ML-r²SCAN gives AlCo3U2 (P63/mmc) a ħω_p,min of 2.23 eV.
ML-r²SCAN predicts that TaNbPd6 (P4/mmm) has an incompressibility K of 212 GPa.
ML-r²SCAN gives CoAgSeS (Cmcm) a lattice vibrational free energy at 298 K of -20 meV per atom.
ML-r²SCAN predicts that BiNi2Fe (I4/mmm) has a longitudinal sound velocity of 3.59 km s⁻¹.
ML-r2SCAN+rVV10 gives cubic Cu3NbSe4 (110) on top of rhombohedral Ga2O3 (0001) an interfacial dipole of -0.33 eV.
ML-r²SCAN gives InNbTaCl (P-3m1) a reflectivity at 650 nm of 48.0 %.
ML-r²SCAN predicts that Li3CeAlCdAu (Pm) has a small-sphere absorption in water over the 400–700 nm range of 24.2 μm²/μm³.
ML-r2SCAN+rVV10 shifted to the HSE06 gap gives C10H14Si2O2Fe (P-1) a threshold energy for direct absorption of 10 per micrometer of 5.33 eV.
ML-r²SCAN predicts that AlSrON (P21/c) (for T = 300 K) has a median mean free path Λ of thermal energy carriers of 34.0 nm.
ML-HSE06 + SOC predicts that the GaSb–In0.125Al0.1875Ga0.6875Sb heterointerface (substrate: GaSb(110)) has a predicted energy gap of GaSb of 0.58 eV.
ML-HSE06 + SOC predicts that the GaAsSb (31.25% Sb)–GaAsSb (25% Sb) heterointerface (substrate: InP(110)) has a predicted energy gap of GaAs0.6875Sb0.3125 of 0.543 eV.
ML-r²SCAN gives Ag8Ga6La3Ge4 (Cmmm) an Im ε_inter at ħω = 1 eV of 37.1.
ML-r2SCAN + SOC predicts that La3P2Cl3 (Cmcm) has a linear-in-k valence-band spin-splitting parameter of 0.0000 eV Å.
ML-r2SCAN+rVV10 with HSE06 band edges predicts that an indium-on-cadmium substitution in CdCu2SiTe2Se2 (Fmm2) (under the most favorable growth conditions for the defect) (remark: further charges may be stable) has a defect formation energy at the valence band maximum (q = +1) of 0.01 eV.
ML-r²SCAN predicts that RhCaGe4 (C2/m) has an Im ε_inter at ħω = 2 eV of 25.5.
ML-r2SCAN+rVV10 shifted to the HSE06 gap predicts that GdBrCl (R3m) has a Vd of 7.5.
ML-r²SCAN predicts that Pd3BaGe2 (P6/mmm) has an incompressibility K of 97 GPa.
ML-r²SCAN gives Ni2CuMnO5 (P-1) a μ0M of 0.122 T.
ML-r²SCAN gives CaLiAs (Pnma) (for T = 300 K) a percent 4-phonon contribution to τ⁻¹ of heat-carrying phonons of 9.0.
ML-r2SCAN+rVV10 gives BaI2O6 (Fdd2) a Ranganathan–Ostoja-Starzewski anisotropy index of 0.76.
ML-r2SCAN+rVV10 gives In2NaPSe2 (I-4m2) (for T = 300 K) a thermal diffusivity of the lattice of 2.53 mm²/s.
ML-r²SCAN gives Al4AgIrSr2 (Cm) a largest local spin moment inside an integration sphere of 0.16 μ_B.
ML-r²SCAN predicts that Nd3Th6Si13Pd6Ru6 (Cm) has an average sound speed v_avg of 3.11 km s⁻¹.
ML-r2SCAN+rVV10 gives SrAg2PbS3 (P21/c) a cell volume per atom of 23.3 A^3/atom.